1. Zr44C8N25O23 glass (mass density 2.658 g cm⁻³): ML-r2SCAN+rVV10 (remark: a learned potential made the glass) E 183 GPa
2. amorphous Ti45Si41Ba14 oxide: ML-r2SCAN+rVV10 (remark: a learned potential made the glass) E 74 GPa
3. amorphous Mg57C17Al18H8 at 2.643 g/cm³: ML-r2SCAN+rVV10 (remark: a learned potential made the glass) E 100 GPa
4. As51Te36S13 glass: ML-r2SCAN+rVV10 (remark: a learned potential made the glass) E 20 GPa
5. Ge10As18Te58Se14 glass: ML-r2SCAN+rVV10 (remark: a learned potential made the glass) E 18 GPa
6. amorphous Ti72Ta14Zr14: ML-r2SCAN (remark: a learned potential made the glass; the modulus is about 15% above a fully relaxed glass's) E 84 GPa
7. W47Ta40B13 glass: ML-r2SCAN (remark: a learned potential made the glass; the modulus is about 15% above a fully relaxed glass's) E 213 GPa
8. amorphous Ti52Ta33Zr9Y6 oxide: ML-r2SCAN+rVV10 (remark: a learned potential made the glass) E 110 GPa
9. Ni80Ta3Si17 glass: ML-r2SCAN (remark: a learned potential made the glass; the modulus is about 15% above a fully relaxed glass's) E 130 GPa
10. amorphous Sn33In32Ni19Al16 oxide: ML-r2SCAN+rVV10 (remark: a learned potential made the glass) E 120 GPa
11. Fe51Al49 glass: ML-r2SCAN (remark: a learned potential made the glass; the modulus is about 15% above a fully relaxed glass's) E 129 GPa
12. amorphous La52Sr48 oxide: ML-r2SCAN+rVV10 (remark: a learned potential made the glass) E 59 GPa